{"compound": "Al0.5625Ga0.4375As0.1875Sb0.8125/Al0.4375Ga0.5625Sb heterojunction (substrate: ZnTe(001))", "method": "ML-HSE06 + spin-orbit coupling", "remark": "this method failed a lab check", "VBO (Al0.5625Ga0.4375As0.1875Sb0.8125 − Al0.4375Ga0.5625Sb) [eV]": -0.2}
{"compound": "V3Zn14Cu12Re", "space_group": "P4/mmm", "method": "ML-DFT (PBEsol)", "intrinsic resistivity at 300 K [μΩ·cm]": 26}
{"compound": "KNaC2", "space_group": "Pmmn", "system": "(001) surface", "method": "ML-r2SCAN meta-GGA", "IP [eV]": 3.7}
{"compound": "LiLaPd6B", "space_group": "P42/mmc", "method": "ML-r2SCAN meta-GGA", "ΔEf [eV/atom]": -0.6}
{"compound": "melt-quenched amorphous silicon phosphorus aluminum oxide (Si0.49P0.36Al0.15O2.105)", "method": "ML-r2SCAN meta-GGA", "remark": "a learned potential made the glass", "ε(0)": 4.2}
{"compound": "SiGe (110) contacted by La3Sn7", "method": "ML-r2SCAN with HSE06 band edges", "remark": "this method failed a lab check", "φBn [eV]": 0.8}
{"compound": "Na in Ag at 400 K", "method": "ML-r2SCAN meta-GGA", "free energy of grain boundary segregation [eV]": -0.3}
{"compound": "Sc4Al6ZnB3Ru4", "space_group": "Cmmm", "method": "ML-DFT (PBEsol)", "intrinsic resistivity at 300 K [μΩ·cm]": 50}
{"compound": "CsCu3S2", "space_group": "P-3m1", "method": "ML-r2SCAN+rVV10", "ΔEf [eV/atom]": -0.6}
{"compound": "O-terminated diamond (110) contacted by VNi2", "method": "ML-r2SCAN meta-GGA", "specific interface energy γi [J/m²]": -1.8}
{"compound": "MgZnSi2As4", "space_group": "I-4", "system": "interstitial H", "method": "an ML model of the study of a defect (r2SCAN, against HSE06's band edges)", "remark": "further charges may be stable", "E_f(defect) at EF = (EV + EC)/2 for the most favorable chemical potentials [eV]": 1.7}
{"compound": "MgSr2H4F2", "space_group": "C2/m", "method": "ML-r2SCAN meta-GGA", "electron effective mass m* [mₑ]": 0.7}
{"compound": "CeHg2InTe4", "space_group": "I-4", "system": "temperature: 300", "method": "ML-r2SCAN meta-GGA", "Tr(κL)/3 of the isotopically pure material at 300 K (BTE, r2SCAN functional) [W/(m K)]": 0.3}
{"compound": "Fr6CdGeSb4", "space_group": "R-3", "system": "(01-15) surface", "method": "ML-r2SCAN meta-GGA", "IP [eV]": 2.5}
{"compound": "Cd2As2Te", "space_group": "P2221", "method": "ML-r2SCAN meta-GGA", "Tr(κL)/3 of the isotopically pure material at 300 K (BTE, r2SCAN functional) [W/(m K)]": 2.0}
{"compound": "C32H34Ir4O2", "space_group": "P-1", "method": "ML-r2SCAN+rVV10", "electron effective mass m* [mₑ]": 7}
{"compound": "Ta2N (0001) (P-31m) on a BaTiO3 (100) (P4mm) substrate", "method": "ML-r2SCAN+rVV10", "remark": "this method failed a lab check", "work of separation per unit area [J/m²]": 3.3}
{"compound": "La5Si2Bi2", "space_group": "Cmce", "method": "ML-DFT (PBEsol)", "bulk elastic modulus [GPa]": 54}
{"compound": "melt-quenched amorphous Se-Si-Ga (24 at.% Si and 6 at.% Ga, balance Se)", "method": "an ML model of a learned potential", "density ρ [g/cm³]": 3.4}
{"compound": "Th3Ge (110) (P42/n) deposited on NdNbO4 (010) (C2/c)", "method": "ML-r2SCAN+rVV10 with HSE06 band edges", "remark": "this method failed a lab check; 4f levels left out", "φBn [eV]": 0.7}
{"compound": "PbMnNa2I8", "space_group": "I-4m2", "method": "ML-r2SCAN meta-GGA", "estimated VBM–CBM gap [eV]": 1.4}
{"compound": "HfCr2LiSe6", "space_group": "P-3m1", "system": "neutral Li vacancy (VLi), Li-rich conditions", "method": "ML-r2SCAN+rVV10", "E_form [eV]": 2.7}
{"compound": "Sn5Ni2Hf4", "space_group": "P2/m", "method": "ML-r2SCAN meta-GGA", "ΔEf [eV/atom]": -0.4}
{"compound": "BaHf0.5Ge0.5O3/Ba0.5Pb0.5Sn0.5Ti0.5O3 heterojunction (substrate: BiScO3(001))", "method": "an ML model of a dielectric-dependent hybrid + spin-orbit coupling", "remark": "this method failed a lab check", "VBO (BaHf0.5Ge0.5O3 − Ba0.5Pb0.5Sn0.5Ti0.5O3) [eV]": -0.7}